These calculated values have been blurred a little, so none is exact.

For F as an interstitial at the interface of Si0.5Ge0.5 on Si(001) (1.69×10¹⁴ per cm²) (remark: the alloy is an ordered stand-in), the impurity energy in bulk Si₀.₅Ge₀.₅ relative to bulk silicon expected from approximate DFT-HSE06 is about -0.04 eV.
Our approximate DFT-HSE06 estimate of the impurity transfer energy from bulk GaN to bulk Al₀.₂₅Ga₀.₇₅N for an interstitial fluorine atom at the interface of Al₀.₂₅Ga₀.₇₅N grown on (0001)-oriented GaN (2.85 x 10^14 cm^-2) is 0.1 eV.
Our approximate DFT-r2SCAN estimate of the impurity transfer energy from bulk GaN to bulk AlN for Si substituting for Al or Ga at the AlN/GaN(0001) interface (2.85 x 10^14 cm^-2) is about 0.72 eV.
For a system consisting of C in place of Ge or Si at the interface of Si0.5Ge0.5 on Ge(001) (1.55×10¹⁴ per cm²) (remark: the alloy is an ordered stand-in), the approximate DFT-r2SCAN impurity energy in bulk Si₀.₅Ge₀.₅ relative to bulk germanium is -0.2 eV.
With approximate DFT-HSE06, the partition energy ΔE_part (in Ge relative to in Si) for Tl replacing Ge or Si at the interface between Ge and the Si(001) substrate (1.69 x 10^14 cm^-2) is -0.7 eV.
Next is In substituting for Al or Ga at the AlAs/GaAs(001) interface (1.56 x 10^14 cm^-2), where approximate DFT-r2SCAN puts the impurity transfer energy from bulk GaAs to bulk AlAs at -0.03 eV.
With the approximate DFT-HSE06 functional, the impurity energy in bulk Si₀.₅Ge₀.₅ relative to bulk silicon for Al incorporated on Ge or Si sites at the boundary between the Si₀.₅Ge₀.₅ layer and the underlying Si(001) (1.69 x 10^14 cm^-2) (remark: the alloy is an ordered stand-in) works out to -0.42 eV.
Turning to interfacial Cu_i in Si₀.₇₅Ge₀.₂₅/Si(001) (1.69 x 10^14 cm^-2) (remark: the alloy is an ordered stand-in), the approximate DFT-r2SCAN impurity energy in bulk Si₀.₇₅Ge₀.₂₅ relative to bulk silicon amounts to about 0.1 eV.
System: phosphorus substituted for nitrogen at the interface of AlN grown on GaN(0001) (2.85 x 10^14 cm^-2); functional: approximate DFT-r2SCAN; impurity transfer energy from bulk GaN to bulk AlN: about 1.58 eV.
Our approximate DFT-HSE06 estimate of the impurity energy in bulk Si₀.₅Ge₀.₅ relative to bulk silicon for Zn incorporated on Ge or Si sites at the boundary between the Si₀.₅Ge₀.₅ layer and the underlying Si(110) (1.19 x 10^14 cm^-2) (remark: the alloy is an ordered stand-in) is about -0.6 eV.
